crystal  space group  case  functional  remark  result
IrMgBi2O6  P2_1/c  -  ML-r2SCAN  -  n-type DOS effective mass 6.9 m₀
Cu2ZnTiS4  Pmn21  Mn on Zn's site  ML-HSE06  further charges may be stable  transition level ε(0/−) measured down from the CBM 0.31 eV